Within ML-r²SCAN with HSE06 band edges, a F substitutional on O (FO) in AuAsO4 in C2/c, monoclinic (remark: further charges may be stable) is found to have an E(0/1-) - E_VBM of 2.90 eV.